# Predictions of a model fitted to DFT (not simulated directly)

Calculations on HfMg4Ni11Pd3 (Immm) with ML-r2SCAN meta-GGA yield a mean interband ε″ (800–2500 nm) of 50.3.